Rough figures, taken from calculations and perturbed at random.

The E_b for Al_Sc× + Va_Sc• -> (Al_Sc-Va_Sc)• (energy released on pairing) for a vacancy–Al defect pair (Va_Sc–Al_Sc) in cubic scandia (remark: the host may rearrange around Al_Sc–v_Sc(+1); the host may rearrange around v_Sc(+1)), according to approximate HSE, is about 0.88 eV.
The approximate HSE E_b for Fermi energy at the valence band edge (energy released on pairing) for a vacancy–Re defect pair (Va_Mo–Re_Mo) in molybdenite (molybdenum disulphide) (P6₃/mmc, no. 194) (remark: the donor level of Re_Mo is probably too deep) is 0.5 eV.
If you need the E_b for Va_O× + Hᵢ• -> (Va_O-Hᵢ)• (energy released on pairing) for a H–vacancy defect pair (Hᵢ–Va_O) in wurtzite beryllia (remark: the atom fills the vacancy), approximate r²SCAN gives 3.83 eV.
Within approximate HSE, the E_b for Li_Ga′′ + Hᵢ• -> (Li_Ga-Hᵢ)′ (energy released on pairing) for a H–Li defect pair (Hᵢ–Li_Ga) in beta-gallium(III) oxide comes to about 1.24 eV.
For the E_b for Li_Be′ + Li_Be′ -> (Li_Be-Li_Be)′′ (energy released on pairing) for a Li–Li defect pair (Li_Be–Li_Be) in wurtzite beryllia (P6₃mc, no. 186), the approximate PBE0 value is about -0.74 eV.
In the approximate r²SCAN description of a Be–Be defect pair (Be_B–Be_B) in c-boron nitride, the E_b for Be_B′ + Be_B′ -> (Be_B-Be_B)′′ (energy released on pairing) is -0.8 eV.
Within approximate r²SCAN, the E_b for P_Se′ + P_Se× -> (P_Se-P_Se)′ (energy released on pairing) for P on Se's site next to P on Se's site in 2H-WSe2 (P63/mmc) (remark: P_Se–P_Se(-1) has its parts in two layers) comes to about 0.28 eV.
Evaluating the E_b for Fermi energy at mid-gap (energy released on pairing) for As on Si's site next to interstitial N in 4H-SiC (P63mc) (remark: N_i can rearrange into a lower defect) with approximate HSE gives 0.0 eV.
Within the approximate r²SCAN approximation, the E_b for Al_Hf′ + Liᵢ• -> (Al_Hf-Liᵢ)× (energy released on pairing) for Al on Hf's site next to interstitial Li in monoclinic HfO2 (P21/c) takes the value about 1.25 eV.
Here the E_b for B_Si• + Y_Hf′ -> (B_Si-Y_Hf)× (energy released on pairing) for an Y–B defect pair (Y_Hf–B_Si) in hafnon (hafnium orthosilicate) is given by approximate HSE as about 1.40 eV.
The entry for a Li–Al defect pair (Li_Ga–Al_Ga) in hexagonal gallium(III) nitride records the approximate HSE E_b for Al_Ga× + Li_Ga′ -> (Al_Ga-Li_Ga)′ (energy released on pairing) as 0.36 eV.
